Task: estimate the ML-r2SCAN+D4 result for Nb2Mg [P-3m1].
Answer: modulus of elasticity in shear 40.4 GPa

Task: estimate the ML-r2SCAN result for 6H-SiC(000-1) with an YNi overlayer.
Answer: specific interfacial energy 1.02 J/m²